hexagonal TaTiP2 (P6_3mc)
functional: ML-r2SCAN
elastic modulus c12: 109 GPa

Sr4PdGaN2 (Amm2)
functional: ML-r2SCAN
elastic modulus c12: 28 GPa